Machine-learning estimates, not calculations

{"formula": "polar orthorhombic HfO2", "case": "interstitial Be next to the Y-on-Hf substitution", "xc": "surrogate HSE06", "energy gain upon Y_Hf(0) + Be_i(+2) → Y_Hf–Be_i(+2) [eV]": 0.23}